NaCa2Zn3P2F6 in P21/m by ML-r2SCAN+D4 -> G 29 GPa